Estimated by a model fitted to DFT

{"compound": "Fm-3m Al(111) on Fd-3m Ca2Nb2O7(110)", "method": "ML-predicted r²SCAN+rVV10", "remark": "this method failed a lab check: work of separation", "interface separation energy [J/m²]": 0.69}
{"compound": "Zn(0001) on HfGeO4(112) (scheelite structure)", "method": "ML-predicted r²SCAN+rVV10", "remark": "this method failed a lab check: a work of adhesion's change between two substrates", "work of interfacial separation per unit area [J/m²]": 1.08}
{"compound": "P63/mmc Ti2AlN(10-10) on P63/mmc Ru(0001)", "method": "ML-predicted r²SCAN+rVV10", "interface separation energy [J/m²]": 2.93}
{"compound": "Co2MnSi (211) [Fm-3m]/ceria (111) [Fm-3m] stack", "method": "ML-predicted r²SCAN+rVV10", "remark": "this method failed a lab check: work of separation", "interface separation energy [J/m²]": 1.95}
{"compound": "trinickel silicide (100) [Pm-3m]/La2Pd2O5 (100) [P4_2/m] stack", "method": "ML-predicted r²SCAN+rVV10", "remark": "this method failed a lab check: work of separation", "interface separation energy [J/m²]": 1.58}
{"compound": "lanthanum oxide (0001) [P-3m1]/tin telluride (111) [Fm-3m] stack", "method": "ML-predicted r²SCAN+rVV10", "interface separation energy [J/m²]": 0.33}
{"compound": "scandium vanadate (100) [I4_1/amd]/calcium fluoride (111) [Fm-3m] stack", "method": "ML-predicted r²SCAN+rVV10", "interface separation energy [J/m²]": 0.81}
{"compound": "I4/mmm HfH2(112) on Pm-3m NiAl(110)", "method": "ML-predicted r²SCAN+rVV10", "interface separation energy [J/m²]": 2.67}